Machine-learning estimates, not calculations

Compound	Space group	System	Theory	Result
monoclinic HfO2	P21/c	P_O-Ta_Hf complex	surrogate HSE06	binding energy of the +8 complex -1.36 eV
4H-SiC	-	Li on C's site next to interstitial N	surrogate HSE06	binding energy at E_F = the valence band's top 1.95 eV